K5Mo4SbO16 (space group P-1), at 300 K by ML-DFT-r2SCAN -> lattice thermal conductivity κ_pure of isotopically pure material 0.67 W/(m·K)
calcium scandium tantalum oxide (CaScTa5O12) (space group Pnma, no. 62), calculated at 300 K by ML-DFT-r2SCAN -> lattice thermal conductivity κ_pure of isotopically pure material 4.8 W/(m·K)
Y4MgNb4Sb7Ir8 (space group P1, no. 1), temperature: 300 by ML-r2SCAN+rVV10 -> isotropic average of the lattice thermal conductivity tensor at 300 K without isotopic disorder (phonon Boltzmann equation, r2SCAN meta-GGA) 5.1 W/(m·K)
K5Zn3Cd2F15 (space group Pnma), at 300 K by ML-DFT-r2SCAN -> lattice thermal conductivity κ_pure of isotopically pure material 1.10 W/(m·K)
beryllium cadmium arsenide (BeCd5As4) (space group I4_1/a, no. 88), temperature: 300 by ML-r2SCAN+rVV10 -> isotropic average of the lattice thermal conductivity tensor at 300 K without isotopic disorder (phonon Boltzmann equation, r2SCAN meta-GGA) 0.68 W/(m·K)
Li7CaTiPO9 (space group P-42_1m, no. 113) by ML-DFT-r2SCAN -> isotropic average of the lattice thermal conductivity tensor at 300 K without isotopic disorder (phonon Boltzmann equation, r2SCAN meta-GGA) 4.4 W/(m·K)
barium zinc phosphide (BaZnP14) (space group Pnma, no. 62), calculated at 300 K by ML-DFT-r2SCAN -> lattice thermal conductivity κ_pure of isotopically pure material 2.51 W/(m·K)
Cu3NbSe2S2 (space group Cmm2, no. 35), calculated at 300 K by ML-DFT-r2SCAN -> lattice thermal conductivity κ_pure of isotopically pure material 5.4 W/(m·K)
mercury cadmium sulfide (HgCdS2) (space group R3m, no. 160), temperature: 300 by ML-r2SCAN+rVV10 -> isotropic average of the lattice thermal conductivity tensor at 300 K without isotopic disorder (phonon Boltzmann equation, r2SCAN meta-GGA) 1.22 W/(m·K)
hafnium magnesium nickel oxide (Hf14MgNi3O32) (space group R-3, no. 148), calculated at 300 K by ML-DFT-r2SCAN -> lattice thermal conductivity κ_pure of isotopically pure material 4.7 W/(m·K)
La8CdFe2O14 (space group C2/c), temperature: 300 by ML-DFT-r2SCAN -> isotropic average of the lattice thermal conductivity tensor at 300 K without isotopic disorder (phonon Boltzmann equation, r2SCAN meta-GGA) 2.32 W/(m·K)
Na3Mg(PtO3)2Cl (space group Fd-3), at 300 K by ML-DFT-r2SCAN -> lattice thermal conductivity κ_pure of isotopically pure material 8.0 W/(m·K)
YAuSnS3 (space group Pnma) by ML-r2SCAN+rVV10 -> isotropic average of the lattice thermal conductivity tensor at 300 K without isotopic disorder (phonon Boltzmann equation, r2SCAN meta-GGA) 1.11 W/(m·K)
lithium silver antimonide (Li2AgSb) (space group Cmcm, no. 63), calculated at 300 K by ML-r2SCAN+rVV10 -> lattice thermal conductivity κ_pure of isotopically pure material 1.95 W/(m·K)
In2SiF6 (space group P-1), at 300 K by ML-r2SCAN+U -> lattice thermal conductivity κ_pure of isotopically pure material 0.65 W/(m·K)
Cs2Ti4PtO11 (space group Cm), at 300 K by ML-DFT-r2SCAN -> lattice thermal conductivity κ_pure of isotopically pure material 2.84 W/(m·K)
MgCrTeO6 (space group P-31c, no. 163), calculated at 300 K by ML-r2SCAN+U -> lattice thermal conductivity κ_pure of isotopically pure material 8.8 W/(m·K)
Ba2Ti2Nb2Cd2O13 (space group P2_12_12_1, no. 19), calculated at 300 K by ML-DFT-r2SCAN -> lattice thermal conductivity κ_pure of isotopically pure material 1.56 W/(m·K)
lead praseodymium selenide (PbPr2Se4) (space group I-42d, no. 122), calculated at 300 K by ML-r2SCAN+rVV10 -> lattice thermal conductivity κ_pure of isotopically pure material 0.87 W/(m·K)
Be4AlC2N (space group P3m1, no. 156), temperature: 300 by ML-DFT-r2SCAN -> isotropic average of the lattice thermal conductivity tensor at 300 K without isotopic disorder (phonon Boltzmann equation, r2SCAN meta-GGA) 32.0 W/(m·K)
cadmium beryllium selenide (CdBeSe2) (space group I-42d, no. 122) by ML-DFT-r2SCAN -> isotropic average of the lattice thermal conductivity tensor at 300 K without isotopic disorder (phonon Boltzmann equation, r2SCAN meta-GGA) 7.6 W/(m·K)
Fe17Co2Ni2S16O14 (space group R32, no. 155), calculated at 300 K by ML-r2SCAN+U -> lattice thermal conductivity κ_pure of isotopically pure material 3.6 W/(m·K)
Na2Ti4O9 (space group P-1) by ML-DFT-r2SCAN -> isotropic average of the lattice thermal conductivity tensor at 300 K without isotopic disorder (phonon Boltzmann equation, r2SCAN meta-GGA) 1.93 W/(m·K)
Ba2Fe2OSe2F2 (space group I4/mmm), at 300 K by ML-DFT-r2SCAN -> lattice thermal conductivity κ_pure of isotopically pure material 3.12 W/(m·K)